# Machine-learning estimates for possibly hypothetical materials (not simulated directly)

ML-r2SCAN+rVV10 gives the monolayer bismuth oxychloride/graphite interface an unrelaxed separation energy per unit area of 0.25 J/m^2. ML-r2SCAN+rVV10 gives the monolayer gallium selenide/titanium carbide (100) interface an unrelaxed separation energy per unit area of 0.40 J/m^2. ML-r2SCAN+rVV10 gives the monolayer phosphorene/cadmium(0001) interface an unrelaxed separation energy per unit area of 0.54 J/m^2. ML-r2SCAN+rVV10 gives the monolayer hafnium diselenide/vanadium disulfide interface an unrelaxed separation energy per unit area of 0.27 J/m^2. ML-r2SCAN+rVV10 gives the monolayer gallium telluride/tantalum(110) interface an unrelaxed separation energy per unit area of 1.58 J/m^2. ML-r2SCAN+rVV10 gives monolayer Bi2Te3 on TiC(100) an unrelaxed separation energy per unit area of 0.43 J/m^2. ML-r2SCAN+rVV10 predicts that monolayer PbI2 on Sb(0001) has an unrelaxed separation energy per unit area of 0.19 J/m^2. ML-r2SCAN+rVV10 gives the monolayer indium monoselenide/iridium oxide (110) interface an unrelaxed separation energy per unit area of 0.65 J/m^2. ML-r2SCAN+rVV10 predicts that the monolayer tin monoxide/iridium oxide (110) interface has an unrelaxed separation energy per unit area of 2.11 J/m^2. ML-r2SCAN+rVV10 gives the monolayer palladium disulfide/graphite interface an unrelaxed separation energy per unit area of 0.31 J/m^2. ML-r2SCAN+rVV10 predicts that the monolayer zirconium nitride chloride/indium(001) interface has an unrelaxed separation energy per unit area of 0.29 J/m^2. ML-r2SCAN+rVV10 gives the monolayer tungsten diselenide/yttrium(0001) interface an unrelaxed separation energy per unit area of 1.82 J/m^2. ML-r2SCAN+rVV10 gives the monolayer bismuth selenide/silver(110) interface an unrelaxed separation energy per unit area of 0.84 J/m^2. ML-r2SCAN+rVV10 gives the monolayer antimony telluride/silver(100) interface an unrelaxed separation energy per unit area of 0.85 J/m^2. ML-r2SCAN+rVV10 gives monolayer WS2 on Ti3C2Cl2 an unrelaxed separation energy per unit area of 0.29 J/m^2. ML-r2SCAN+rVV10 gives the monolayer bismuth oxybromide/osmium(101̄0) interface an unrelaxed separation energy per unit area of 0.64 J/m^2. ML-r2SCAN+rVV10 predicts that monolayer Bi2Te3 on MoSi2(110) has an unrelaxed separation energy per unit area of 1.14 J/m^2. ML-r2SCAN+rVV10 predicts that monolayer BiOBr on RuAl(110) has an unrelaxed separation energy per unit area of 0.51 J/m^2. ML-r2SCAN+rVV10 gives the monolayer bismuth selenide/PtTe interface an unrelaxed separation energy per unit area of 0.31 J/m^2. ML-r2SCAN+rVV10 predicts that the monolayer tin diselenide/scandium(0001) interface has an unrelaxed separation energy per unit area of 7.67 J/m^2. ML-r2SCAN+rVV10 predicts that the monolayer MoSSe (Se side down)/iridium(100) interface has an unrelaxed separation energy per unit area of 1.59 J/m^2. ML-r2SCAN+rVV10 predicts that monolayer ZrSe2 on HfN(100) has an unrelaxed separation energy per unit area of 1.79 J/m^2. ML-r2SCAN+rVV10 predicts that monolayer GaSe on Ta(110) has an unrelaxed separation energy per unit area of 4.20 J/m^2. ML-r2SCAN+rVV10 predicts that monolayer SnS on Ti3C2Cl2 has an unrelaxed separation energy per unit area of 0.25 J/m^2. ML-r2SCAN+rVV10 predicts that the monolayer bismuth oxyiodide/gallium(010) interface has an unrelaxed separation energy per unit area of 0.26 J/m^2. ML-r2SCAN+rVV10 predicts that the monolayer zirconium diselenide/rhodium(111) interface has an unrelaxed separation energy per unit area of 1.57 J/m^2. ML-r2SCAN+rVV10 predicts that the monolayer WSi₂N₄/Td-WTe₂ interface has an unrelaxed separation energy per unit area of 0.27 J/m^2. ML-r2SCAN+rVV10 predicts that the monolayer zirconium diselenide/molybdenum disilicide (110) interface has an unrelaxed separation energy per unit area of 0.90 J/m^2. ML-r2SCAN+rVV10 gives the monolayer WSi₂N₄/Nb₂CS₂ interface an unrelaxed separation energy per unit area of 0.34 J/m^2. ML-r2SCAN+rVV10 predicts that monolayer MoTe2 on PdTe2 has an unrelaxed separation energy per unit area of 0.31 J/m^2. ML-r2SCAN+rVV10 predicts that the monolayer MoSi₂N₄/1T-TaS₂ interface has an unrelaxed separation energy per unit area of 0.31 J/m^2. ML-r2SCAN+rVV10 gives the monolayer MoSi₂N₄/zinc(0001) interface an unrelaxed separation energy per unit area of 0.37 J/m^2.